Surrogate-model predictions

Crystal & Theory & Remark & Ideal work of separation [J m-2] \\
\hline
Mg(10$\bar{1}$0) [P6$_3$/mmc]/BN(110) [F$\bar{4}$3m] & ML-predicted r2SCAN+rVV10 & this method failed a lab check: work of separation & 0.9 \\
I4/mmm Mn2Au(110) on I41/amd BaCu2O2(001) & ML-predicted r2SCAN+rVV10 & this method failed a lab check: work of separation & 1.2 \\
BaO$_2$(001) [I4/mmm]/K$_2$UO$_4$(001) [I4/mmm] & ML-predicted r2SCAN+rVV10 & - & 0.3 \\
Ni(110) [Fm$\bar{3}$m]/Pr$_2$O$_2$Te(103) [I4/mmm] & ML-predicted r2SCAN+rVV10 & this method failed a lab check: work of separation & 2 \\